Rough figures, taken from calculations and perturbed at random

We ran approximate HSE06 on Mg on Ga's site next to N on O's site in beta-Ga2O3 (C2/m) and found that its neutral-state association energy is 0.85 eV.
We ran approximate HSE06 on C on P's site next to interstitial H in zinc-blende InP and found that its binding energy in the neutral charge state is 2.92 eV.
When C on S's site next to Re on Mo's site in bulk 2H-MoS2 is calculated with approximate HSE06 (remark: the donor level of Re_Mo is probably too deep), the binding energy for C_S(-1) + Re_Mo(0) → C_S–Re_Mo(-1) is 0.7 eV.
We ran approximate HSE06 on the Al_La-N_O complex in A-type La2O3 (remark: the host may rearrange around N_O(+2)) and found that its pair binding energy at total charge +2 is 1.47 eV.